Properties predicted by machine learning.

When Zn2SeS3O14 (P-1, triclinic) is calculated with ML-r2SCAN, the static dielectric constant κ is 7.8.
We ran ML-r2SCAN and r2SCAN+rVV10 on CuBP2Se6 (R3) and found that its static dielectric constant κ is 9.9.
We ran ML-r2SCAN0 on lanthanum hafnium oxide (Fd-3m, cubic) and found that its static dielectric constant κ is 23.9.
When BeAl3Bi3Te (Pmn21, orthorhombic) is calculated with ML-HSEsol, the static dielectric constant κ is 12.5.
When gallium vanadate (P3121, trigonal) is calculated with ML-r2SCANh, the static dielectric constant κ is 6.08.
When magnesium zirconate (R-3, rhombohedral) is calculated with ML-HSE06, the static dielectric constant κ is 15.5.
We ran ML-r2SCAN+U and HSE06 on TaSnHN2O8 (P21, monoclinic) and found that its static dielectric constant κ is 13.8.
When Na4Cu2TiSnO8 (P-1, triclinic) is calculated with ML-r2SCAN+U, with HSE06's ε∞, the static dielectric constant κ is 15.2.
When BaZn3Si4P8 (P1, triclinic) is calculated with ML-HSEsol, the static dielectric constant κ is 12.9.
We ran ML-r2SCAN on Na2Pb(IO3)6 (R-3, rhombohedral) and found that its static dielectric constant κ is 14.6.
When Ba2Hf3Mg2V4O19 (Cm, monoclinic) is calculated with ML-r2SCAN, the static dielectric constant κ is 18.2.
When C18H19NO (P-1, triclinic) is calculated with ML-r2SCAN0, the static dielectric constant κ is 3.62.
We ran ML-r2SCAN and r2SCAN+rVV10 on AlTl2GaCl8 (Cm, monoclinic) and found that its static dielectric constant κ is 10.7.
We ran ML-r2SCAN on Ba2Y2Si2O9 (P21/c) and found that its static dielectric constant κ is 12.6.
We ran ML-r2SCAN0 on Cd3La4O9 (R3, rhombohedral) and found that its static dielectric constant κ is 19.2.
When CuScF6 (Cm, monoclinic) is calculated with ML-r2SCAN+U and HSE06, the static dielectric constant κ is 8.2.
We ran ML-r2SCAN and r2SCAN+rVV10 on C10H19N2O5P (P-1, triclinic) and found that its static dielectric constant κ is 3.90.
We ran ML-r2SCAN on barium orthoarsenate (P21/c, monoclinic) and found that its static dielectric constant κ is 12.9.
When ordered Ca0.5Sr0.5Te (Pm, monoclinic) is calculated with ML-r2SCAN and r2SCAN+rVV10, the static dielectric constant κ is 11.1.
When CeCrSbO6 (P-31c, trigonal) is calculated with ML-r2SCAN+U and HSE06, the static dielectric constant κ is 17.1.
We ran ML-r2SCAN on strontium orthoborate (R-3c, rhombohedral) and found that its static dielectric constant κ is 9.7.
When BaCd2AsP (P3m1, trigonal) is calculated with ML-r2SCAN and r2SCAN+rVV10, the static dielectric constant κ is 19.6.
When Cs4BeAs2 (R-3m) is calculated with ML-r2SCAN and r2SCAN+rVV10, the static dielectric constant κ is 9.2.
We ran ML-r2SCAN+U and HSE06 on NdLuTi2O7 (Ima2, orthorhombic) and found that its static dielectric constant κ is 51.0.
We ran ML-r2SCAN+rVV10 and HSE06 on manganese(IV) sulfate (C2/m, monoclinic) and found that its static dielectric constant κ is 7.0.
When AlNb3O6 (P63/mcm, hexagonal) is calculated with ML-r2SCAN and HSE06, the static dielectric constant κ is 13.1.
We ran ML-r2SCANh on Ba2InPaO6 (I4/m, tetragonal) and found that its static dielectric constant κ is 21.9.
We ran ML-r2SCAN on HgGe2O5 (C2/c, monoclinic) and found that its static dielectric constant κ is 14.4.
When calcium orthoplumbate (Pbca, orthorhombic) is calculated with ML-HSE06, the static dielectric constant κ is 14.5.
When Pb4Hf3TiO12 (P3, trigonal) is calculated with ML-r2SCAN, the static dielectric constant κ is 63.4.
We ran ML-r2SCAN on SrCa3O4 (Pm-3m) and found that its static dielectric constant κ is 18.1.
When BiRuF7 (P212121, orthorhombic) is calculated with ML-r2SCAN, the static dielectric constant κ is 11.6.